formula & space group & theory & bulk modulus [GPa] \\
\hline
Pd$_{5}$VSb$_{2}$ & I4/mcm & ML-r2SCAN meta-GGA & 139 \\
C$_{11}$H$_{19}$NO$_{5}$ & P2$_{1}$ & ML-r²SCAN+rVV10 & 14.1 \\
ordered ScSe$_{1.5}$S$_{4.5}$ & R3m & ML-r²SCAN+rVV10 & 22.9 \\
ScV$_{2}$Ru & Immm & ML-r2SCAN meta-GGA & 151 \\
Sr$_{2}$CaMg$_{6}$ & P6/mmm & ML-r2SCAN meta-GGA & 25.9 \\
Hf9Te5 & P-43m & ML-r2SCAN meta-GGA & 93 \\
HfZn$_{2}$Ag$_{2}$ & C2/m & ML-r2SCAN meta-GGA & 113 \\
Li$_{3}$BiO$_{4}$ & P-1 & ML-r²SCAN+rVV10 & 85 \\